Estimated by a model fitted to DFT

| formula | functional | remark | work of separation [J/m²] |
|---|---|---|---|
| film of tetragonal La2BiO2(101) on orthorhombic CoGe2(111) | ML-estimated r²SCAN+rVV10 | - | 1.34 |
| film of hexagonal CdS(11-20) on orthorhombic TiP2S6(110) | ML-estimated r²SCAN+rVV10 | - | 0.26 |
| film of tetragonal TiH2(101) on monoclinic NbAs2(20-1) | ML-estimated r²SCAN+rVV10 | - | 2.03 |
| film of tetragonal W5Si3(100) on tetragonal MgTa2O6(100) | ML-estimated r²SCAN+rVV10 | this method failed a lab check: work of separation | 1.5 |
| P63/mmc Tc(10-10) on Pnma CaTiO3(010) | ML-estimated r²SCAN+rVV10 | this method failed a lab check: work of separation | 2.01 |
| film of cubic LaS(100) on orthorhombic Y3Ge4(001) | ML-estimated r²SCAN+rVV10 | - | 1.08 |
| film of cubic Y2C3(100) on cubic KMnF3(100) | ML-estimated r²SCAN+rVV10 | this method failed a lab check: work of separation | 2.13 |
| film of cubic TiTc(100) on cubic ZnS(110) | ML-estimated r²SCAN+rVV10 | this method failed a lab check: work of separation | 2.3 |